Estimates for ideal, clean interfaces

ML-predicted r²SCAN+rVV10 run on R-3m Ba3P2O8(0001) on R-3 MgPdF6(0001) finished: W_sep = 0.79 J m-2
ML-predicted r²SCAN+rVV10 run on Fd-3m NdMg2(100)/P4/nmm SrTiN2(001) interface (remark: this method failed a lab check: work of separation) finished: W_sep = 1.25 J m-2
ML-predicted r²SCAN+rVV10 run on R-3m RbYS2(11-20)/Pnma MoO3(100) interface finished: W_sep = 0.49 J m-2
ML-predicted r²SCAN+rVV10 run on P4_2/mnm ZnF2(100)/Cmce P(010) interface finished: W_sep = 0.32 J m-2
ML-predicted r²SCAN+rVV10 run on P6422 TaSi2(0001) on Fm-3m Cs2SnCl6(111) (remark: this method failed a lab check: work of separation) finished: W_sep = 0.86 J m-2
ML-predicted r²SCAN+rVV10 run on I4/mcm Nb5Ge3(110) on Pm-3m FeNi3(100) finished: W_sep = 4.84 J m-2
ML-predicted r²SCAN+rVV10 run on Al(001) on LiTaO3(11−20) (lithium niobate structure) (remark: this method failed a lab check: a work of adhesion's change between two substrates) finished: W_sep = 1.17 J m-2
ML-predicted r²SCAN+rVV10 run on F-43m TmNiSb(110) on I-42d AgAlTe2(101) finished: W_sep = 1.25 J m-2
ML-predicted r²SCAN+rVV10 run on P213 RhSi(110) on I-4 BAsO4(100) (remark: this method failed a lab check: work of separation) finished: W_sep = 1.15 J m-2
ML-predicted r²SCAN+rVV10 run on Fm-3m NdTe(100)/P4/mmm FeNi(001) interface finished: W_sep = 2.07 J m-2
ML-predicted r²SCAN+rVV10 run on P2_13 PdGa(100)/Fd-3m HfW2(100) interface finished: W_sep = 3.69 J m-2
ML-predicted r²SCAN+rVV10 run on P6/mmm NbB2(11-20)/P2_1/c MoO2(10-1) interface finished: W_sep = 1.94 J m-2
ML-predicted r²SCAN+rVV10 run on I4/mmm TaNi2(001)/I-4 ZnGa2Te4(001) interface (remark: this method failed a lab check: work of separation) finished: W_sep = 2.25 J m-2
ML-predicted r²SCAN+rVV10 run on P6_3/mmc Hf(0001)/Pm-3m SrHg(100) interface finished: W_sep = 2.44 J m-2
ML-predicted r²SCAN+rVV10 run on Fm-3m Cu(110)/I4/mmm CaO2(001) interface (remark: this method failed a lab check: work of separation) finished: W_sep = 2.51 J m-2
ML-predicted r²SCAN+rVV10 run on P6/mmm TaB2(10-11)/P6_3/mmc ZrNi3(0001) interface finished: W_sep = 3.82 J m-2